Calculated results with some random noise added

crystal & space group & system & method & remark & result \\
\hline
α-quartz SiO2 & P3221 & Al on Si's site next to interstitial F & approximate DFT-HSE06 & Al_Si–F_i(0) can rearrange into a lower defect; Al_Si–F_i can rearrange into a lower defect; F_i can rearrange into a lower defect & binding energy (positive if they attract) (Al_Si(0) + F_i(0) → Al_Si–F_i(0)) 1.72 eV \\
monoclinic HfO2 & P21/c & C on O's site next to Ta on Hf's site & approximate DFT-HSE06 & - & binding energy (positive if they attract) (between neutral defects) 2.91 eV \\
theta-alumina & No. 12 & complex formed by H at an interstitial site and H at an interstitial site & approximate DFT-HSE06 & - & binding energy (positive if they attract) (between neutral defects) 3.38 eV \\
4H-SiC & P63mc & As on Si's site next to a vacancy of C & approximate DFT-HSE06 & - & binding energy (positive if they attract) (between neutral defects) 2.64 eV \\
wurtzite gallium nitride & No. 186 & complex formed by a Ge dopant on a Ga site and a Sn dopant on a Ga site & approximate DFT-HSE06 & - & binding energy (positive if they attract) (Fermi level at mid-gap) -0.45 eV \\